Learned estimates of DFT results for possibly hypothetical materials (not first-principles results).

ML-DFT-r2SCAN gives Hf7TiBi2Pd4 (space group P-43m) a formation energy with spin-orbit coupling of -0.37 eV/atom.
ML-r2SCAN+rVV10 with HSE06 band edges gives tetragonal PbClF(001)/tetragonal SnO2(100) a conduction offset (film less substrate) of 2.28 eV.
ML-DFT-r2SCAN gives MnCo2Al5 (space group P4/mmm) a cohesive energy of 4.24 eV/atom.
ML-r2SCAN+rVV10 predicts that PdRhTe3 (space group P6_3mc) has a permittivity at 633 nm (ε1) of -2.4.